Predictions of a model fitted to DFT for possibly hypothetical materials.

ML-r2SCAN and r2SCAN+rVV10 run on monoclinic C10H6N2O4S2 (P21/c) finished: static relative permittivity = 4.61
ML-r2SCAN+rVV10 run on amorphous As15Se45Ge40 (remark: a learned potential made the glass) finished: Young's modulus = 27.1 GPa
ML-DFT (r2SCAN) run on cubic Mn (Im-3m), isolated Rh solute atom finished: heat of solution with respect to the pure elemental solute = -0.89 eV
ML-hybrid DFT (HSE06) run on rhombohedral GeAs2S6 (R3), As_i center (remark: further charges may be stable) finished: donor level (+/0) above Ev = 1.41 eV